Machine-learning estimates, not calculations

Task: estimate the surrogate r2SCAN+rVV10 result for a film of hexagonal Zr (10-11) on tetragonal Ta2Ni (110).
Answer: work of separation 4.45 J/m^2

Task: estimate the surrogate r2SCAN+rVV10 result for P-62m Pd2Si(10-10) on P21/c HfO2(10-1) (remark: this method failed a lab check: work of separation).
Answer: work of separation 1.78 J/m^2

Task: estimate the surrogate r2SCAN+rVV10 result for a film of hexagonal AuSn (10-11) on cubic ScN (100) (remark: this method failed a lab check: work of separation).
Answer: work of separation 1.15 J/m^2

Task: estimate the surrogate r2SCAN+rVV10 result for a film of orthorhombic NiSi (001) on orthorhombic FeP2 (010) (remark: this method failed a lab check: work of separation).
Answer: work of separation 3 J/m^2

Q: What does surrogate r2SCAN+rVV10 give for a film of trigonal TiTe2 (0001) on cubic YH2 (111)?
A: The work of separation is 1.49 J/m^2.

Q: What does surrogate r2SCAN+rVV10 give for a film of trigonal TiTe2 (0001) on hexagonal AgCoO2 (0001) (remark: this method failed a lab check: work of separation)?
A: The work of separation is 1.23 J/m^2.

Q: What does surrogate r2SCAN+rVV10 give for a film of TiO2 (110) [P4_2/mnm] on rhombohedral NaRhO2 (10-14)?
A: The work of separation is 0.87 J/m^2.

Q: What does surrogate r2SCAN+rVV10 give for a film of cubic TiNiSn (110) on half-Heusler NbFeSb (110)?
A: The work of separation is 4.58 J/m^2.

Q: What does surrogate r2SCAN+rVV10 give for a film of orthorhombic SrZrO3 (001) on cubic Ca3SnO (100)?
A: The work of separation is 1.05 J/m^2.

Q: What does surrogate r2SCAN+rVV10 give for Pnnm Ti2Se(110) on Cmcm TaB(010)?
A: The work of separation is 5.01 J/m^2.

Task: estimate the surrogate r2SCAN+rVV10 result for Fd-3m MgAl2O4(111) on R-3m MgB9N(0001).
Answer: work of separation 2.89 J/m^2

Q: What does surrogate r2SCAN+rVV10 give for a film of tetragonal TiGa3 (112) on rutile CoF2 (110) (remark: this method failed a lab check: work of separation)?
A: The work of separation is 1 J/m^2.

Task: estimate the surrogate r2SCAN+rVV10 result for a film of hexagonal NbN (10-10) on hexagonal Co (10-10).
Answer: work of separation 2.8 J/m^2

Q: What does surrogate r2SCAN+rVV10 give for a film of fcc Rh (100) on rock-salt TmN (100) (remark: this method failed a lab check: work of separation)?
A: The work of separation is 2.77 J/m^2.

Q: What does surrogate r2SCAN+rVV10 give for F-43m GaN(111)A on P63/mmc K3Bi(10-10)?
A: The work of separation is 1.29 J/m^2.

Q: What does surrogate r2SCAN+rVV10 give for a film of cubic BaSnO3 (110) on monoclinic As2S3 (010)?
A: The work of separation is 0.7 J/m^2.